Crystal, Functional, Remark, Electron barrier [eV]
PtIn2/ZnO(10-10) metal-semiconductor junction, ML-r2SCAN with HSE06 band edges, this method failed a lab check, 0.08
HfSi2 on GaN(0001), ML-r2SCAN with HSE06 band edges, this method failed a lab check, 0.28
Mo2B/GaSb(110) metal-semiconductor junction, ML-r2SCAN with HSE06 band edges, this method failed a lab check, 0.24
Pt3In/AlGaAs2(001) metal-semiconductor junction, ML-r2SCAN with HSE06 band edges, this method failed a lab check, 0.97
LaGe on AlGaN2(0001), ML-r2SCAN with HSE06 band edges, this method failed a lab check, 0.85
Hf5Si3 on 3C-SiC(001), ML-r2SCAN with HSE06 band edges, this method failed a lab check, 0.42
AuCu/Si(110) metal-semiconductor junction, ML-r2SCAN with HSE06 band edges, this method failed a lab check, 0.66
Pd2B on 6H-SiC(0001), ML-r2SCAN with HSE06 band edges, this method failed a lab check, 1.32